Estimated by a model fitted to DFT

L21 Co2FeAl(110) with a L12 Ni3Si(110) overlayer; estimated r²SCAN+rVV10; work of separation W_sep: 4.3 J/m^2